Values estimated by a neural network

We ran ML-r2SCAN shifted to the HSE06 gap on Ac3Nb3Sb3NO18 (space group P-1) and found that its photon energy at which the direct absorption coefficient reaches 1 μm⁻¹ is 4.3 eV.
We ran ML-r2SCAN shifted to the HSE06 gap on Rb2RuF7 (space group C2/c) and found that its photon energy at which the direct absorption coefficient reaches 1 μm⁻¹ is 3.8 eV.
When CaAl2SiO6 (space group C2/c) is calculated with ML-r2SCAN shifted to the HSE06 gap, the photon energy at which the direct absorption coefficient reaches 1 μm⁻¹ is 6.6 eV.
We ran ML-r2SCAN+rVV10 shifted to the HSE06 gap on C4H8Br4PoTe (space group P-1) and found that its photon energy at which the direct absorption coefficient reaches 1 μm⁻¹ is 3.0 eV.
When Ca3B2IrO9 (space group P-3m1) is calculated with ML-r2SCAN+U shifted to the HSE06 gap, the photon energy at which the direct absorption coefficient reaches 1 μm⁻¹ is 1.8 eV.
When Cs4KMnAl2Br13 (space group P21/m) is calculated with ML-r2SCAN+U+rVV10 shifted to the HSE06 gap, the photon energy at which the direct absorption coefficient reaches 1 μm⁻¹ is 5.2 eV.
We ran ML-r2SCAN shifted to the HSE06 gap + SOC on Ba2MgIn2Se6 (space group C2/m) and found that its photon energy at which the direct absorption coefficient reaches 1 μm⁻¹ is 2.0 eV.
We ran ML-r2SCAN+rVV10 shifted to the HSE06 gap on BaGa2Br8 (space group C2/m) and found that its photon energy at which the direct absorption coefficient reaches 1 μm⁻¹ is 4.5 eV.
We ran ML-r2SCAN shifted to the HSE06 gap on Sr2Cu3AuF16 (space group I422) and found that its photon energy at which the direct absorption coefficient reaches 1 μm⁻¹ is 3.4 eV.
We ran ML-r2SCAN shifted to the HSE06 gap on Li3Ca2NbO6 (space group Fddd) and found that its photon energy at which the direct absorption coefficient reaches 1 μm⁻¹ is 5.5 eV.
When Tl3PbCl5 (space group Pnma) is calculated with ML-r2SCAN shifted to the HSE06 gap + SOC, the photon energy at which the direct absorption coefficient reaches 1 μm⁻¹ is 3.6 eV.
When Tl2MnCl4 (space group I4/mmm) is calculated with ML-r2SCAN+rVV10 shifted to the HSE06 gap, the photon energy at which the direct absorption coefficient reaches 1 μm⁻¹ is 4.5 eV.